Surrogate-model predictions

A single La atom replacing C in the first coordination shell of the O_C substitutional defect in 4H-SiC was studied in estimated HSE06, where its neutral binding energy equals 2.23 eV. W at a site normally held by Al as a nearest neighbour of In substituting for Al in theta-Al2O3 was studied in ML-estimated HSE06, where its pair binding energy at total charge +1 equals 0 eV.